{"compound": "As2Ga15InN7P7", "space_group": "Cm, No. 8", "method": "ML-r2SCAN+rVV10", "vibrational free energy at 50 K [meV/atom]": 56.2}
{"compound": "Bi3V5", "space_group": "P63/mcm, No. 193", "method": "ML-r²SCAN", "vibrational free energy at 50 K [meV/atom]": 27.3}